# Learned estimates of DFT results for possibly hypothetical materials

Within ML-r2SCAN, Cr3Ni20B6 (No. 155) is found to have a plasma frequency of 1.89 eV.